The numbers that follow are not calculations or measurements: all are machine-learned estimates of what the specified method would give. Some random noise has been added.

Evaluating the pair binding energy (energy cost of separating the pair) for neutral defects for substitutional ruthenium next to substitutional scandium in diamond cubic Si (Fd-3m, #227) with estimated HSE06 gives 1.6 eV.
Our estimated HSE06 estimate of the association energy (neutral pair from neutral constituents, positive if bound) for a vacancy of Ge next to Au on Si's site in zinc-blende SiGe (F-43m, an ordered alloy) is 1.5 eV.
If estimated HSE06 is used for Cr on Ge's site next to Y on Si's site in zinc-blende SiGe (F-43m, an ordered alloy), the resulting association energy for neutral pair from neutral constituents (isolated defects minus complex) is 1.7 eV.
Entry for the arsenic-chromium pair (AsSi–CrSi) in zinc-blende SiGe (F-43m, #216, an ordered alloy): estimated HSE06 association energy for neutral pair from neutral constituents (energy cost of separating the pair) = 1.4 eV.
Property: binding energy (positive if they attract) (between neutral defects); system: the F_{i}–Sc_{Si} center in elemental silicon-I; estimated HSE06 value: about 2.2 eV.
When the defect in Ge (germanium) made by adding interstitial Pt to the TeV complex (remark: all defects neutral) is treated with estimated HSE06, the binding energy of the added interstitial is 3.5 eV.
For Nb on Ge's site next to interstitial Ni in diamond-cubic Ge (Fd-3m), estimated HSE06 gives the binding energy (positive if they attract) (between neutral defects) as 2.4 eV.
Entry for interstitial Mn next to interstitial Pt in zinc-blende SiGe (F-43m, an ordered alloy): estimated HSE06 association energy (positive if bound) for neutral pair from neutral constituents = 1.26 eV.
The E<sub>bind</sub> (positive = bound) for neutral pair from neutral constituents that estimated HSE06 assigns to a H-on-Ge substitution neighboring a Be-on-Si substitution in zinc-blende Si<sub>0.5</sub>Ge<sub>0.5</sub> (F-43m, cubic, long-range-ordered alloy) is 1.8 eV.
For reference, the estimated HSE06 pairing energy for neutral pair from neutral constituents (energy released on pairing) for a Re substitutional on Si next to the Zr interstitial in zinc-blende SiGe (an ordered alloy) is 2.1 eV.
Property: binding energy (positive if they attract) (between neutral defects); system: the Br_{Si}-Ba_{Ge} associate in zinc-blende SiGe (F-43m, no. 216, an ordered alloy); estimated HSE06 value: 3.65 eV.
Checked the estimated HSE06 complex binding energy for neutral defects (energy cost of separating the pair) for the complex formed by barium substituting for silicon and calcium substituting for silicon in zinc blende SiGe (F-43m, ordered alloy) and got 1.48 eV.
Checked the estimated HSE06 stepwise interstitial binding energy for a single B interstitial held at the S3V cluster in Si (remark: all defects neutral) and got 1.7 eV.
Result for B on Ge's site next to Ta on Ge's site in diamond-cubic Ge (Fd-3m), estimated HSE06 level, association energy for neutral defects (positive = bound): about 1.31 eV.
The entry for interstitial Mn next to interstitial S in diamond-cubic Ge (Fd-3m) records the estimated HSE06 pairing energy (neutral pair from neutral constituents, energy cost of separating the pair) as about 1.4 eV.
